Properties predicted by machine learning for known or invented materials.

Within an ML model of a learned potential, non-crystalline SiAsTe (atomic ratio Si:As:Te = 11:14:75) is found to have a volumetric mass density of 5.20 g/cc. non-crystalline GeSbSe (atomic ratio Ge:Sb:Se = 15:16:69) was studied in an ML model of a learned potential, where its volumetric mass density equals 4.51 g/cc. Within an ML model of a learned potential, non-crystalline SbSeS (atomic ratio Sb:Se:S = 24:14:62) is found to have a volumetric mass density of 3.65 g/cc. Within an ML model of a learned potential, non-crystalline Ga–Al–Sr–O (23.8 at.% Ga, 9.2 at.% Al, 8.8 at.% Sr and 58.2 at.% O) is found to have a volumetric mass density of 3.96 g/cc. non-crystalline Al–Si–O–N (28.9 at.% Al, 11.2 at.% Si, 47.9 at.% O and 12 at.% N) was studied in an ML model of a learned potential, where its volumetric mass density equals 2.84 g/cc. Within an ML model of a learned potential, non-crystalline AlTeSe (atomic ratio Al:Te:Se = 16:46:38) is found to have a volumetric mass density of 4.85 g/cc. Within an ML model of a learned potential, non-crystalline SiTe (atomic ratio Si:Te = 41:59) is found to have a volumetric mass density of 4.12 g/cc. Within an ML model of a learned potential, non-crystalline SiSbSeS (atomic ratio Si:Sb:Se:S = 35:10:51:4) is found to have a volumetric mass density of 3.39 g/cc.